# Surrogate-model predictions for known or invented materials (not calculations)

When AgCo5Ga4In3As4Se2 (R3, no. 146) is calculated with ML-HSE06 with spin-orbit coupling, the estimated band gap is 0.10 eV.
When Ba2PbTmO6 (P-1) is calculated with ML-hybrid DFT (HSE06) (remark: 4f levels left out), the estimated band gap is 0.07 eV.
We ran ML-hybrid DFT (HSE06) on Nb4Ti4Ca3O21 (C2/c, no. 15) and found that its estimated band gap is 4.27 eV.
When Pb6As3O (Cmmm, no. 65) is calculated with ML-hybrid DFT (HSE06), the estimated band gap is 0.00 eV.